Surrogate-model predictions

Within ML-predicted HSE06, a Be_Si substitution next to a calcium atom occupying a carbon site in 4H-SiC is found to have a complex binding energy for total charge -3 of 0.43 eV.

Within ML-predicted HSE06, the 1NN complex of one Nb atom in place of a host Si atom with a single Na interstitial in α-quartz SiO2 (P3221) (remark: shallow levels aren't counted) is found to have a +1/0 level, VBM-referenced of 4.73 eV.

Within surrogate HSE06, Ta occupying one Hf site adjacent to an interstitial Li atom in monoclinic HfO2 (remark: shallow levels aren't counted) is found to have a (0/-1) level measured from the valence band maximum of 5.58 eV.

A complex of substitutional S on the O sublattice and Zn substituting for Al in α-Al2O3 was studied in surrogate HSE06 (remark: shallow levels aren't counted), where its ε(+1/0) − E_V equals 2.07 eV.

A P_Ga substitution next to a V_Ga vacancy in beta-Ga2O3 (C2/m) was studied in ML-estimated HSE06 (remark: shallow levels aren't counted), where its transition level below conduction band (0/-1) equals 2.58 eV.

Within estimated HSE06, the Au_Si-K_i pair in silicon (remark: shallow levels aren't counted) is found to have a +1/0 level below the conduction band minimum of 0.87 eV.